Estimated by a model fitted to DFT

- tetragonal WSi₂(101)/cubic SrF₂(111): ML-predicted r²SCAN+rVV10 (remark: this method failed a lab check: work of separation) work of separation 0.44 J/m²
- hexagonal NdGa₂(0001)/ε-GaSe(0001): ML-predicted r²SCAN+rVV10 (remark: this method failed a lab check: work of separation) work of separation 1.33 J/m²
- tetragonal MoO₂(101)/tetragonal Sn(100): ML-predicted r²SCAN+rVV10 work of separation 1.07 J/m²
- hexagonal TaB₂(0001)/trigonal SrSb₂O₆(112̄0): ML-predicted r²SCAN+rVV10 (remark: this method failed a lab check: work of separation) work of separation 4.27 J/m²
- orthorhombic PdSi(101)/cubic ZrRu(111): ML-predicted r²SCAN+rVV10 work of separation 4.07 J/m²
- CsCl-type ErMg(111)/cubic PtAl(111): ML-predicted r²SCAN+rVV10 work of separation 3.64 J/m²
- MAX-phase Ti₂GaN(0001)/trigonal CaI₂(0001): ML-predicted r²SCAN+rVV10 (remark: this method failed a lab check: work of separation) work of separation 0.33 J/m²
- Be(0001) on TaSi2(0001) (C40 structure): ML-predicted r²SCAN+rVV10 (remark: this method has passed no lab check, and failed one on pairs that react) work of separation 3.08 J/m²
- CsCl-type TbMg(110)/tetragonal Cu₂ZnGeS₄(001): ML-predicted r²SCAN+rVV10 (remark: this method failed a lab check: work of separation) work of separation 2.5 J/m²
- tetragonal Nb₅Si₃(101)/hexagonal Pt₂Ge(112̄1): ML-predicted r²SCAN+rVV10 work of separation 4.05 J/m²
- SrF₂(111) covered by Mg(0001): ML-predicted r²SCAN+rVV10 (remark: this method failed a lab check: a work of adhesion's change between two substrates) work of separation 0.31 J/m²
- TiSi₂(001) [Fddd]/orthorhombic PdSi(101): ML-predicted r²SCAN+rVV10 work of separation 2.81 J/m²
- trigonal Ni₂In₃(101̄0)/hexagonal Ho(101̄0): ML-predicted r²SCAN+rVV10 work of separation 3.07 J/m²
- orthorhombic PdSi(111)/tetragonal TiSb₂(101): ML-predicted r²SCAN+rVV10 work of separation 1.83 J/m²
- Ni₂Si(210) covered by Rh(001): ML-predicted r²SCAN+rVV10 (remark: this method has passed no lab check, and failed one on pairs that react) work of separation 4.6 J/m²
- cubic SrMg(110)/rhombohedral CdCN₂(011̄2): ML-predicted r²SCAN+rVV10 (remark: this method failed a lab check: work of separation) work of separation 1.18 J/m²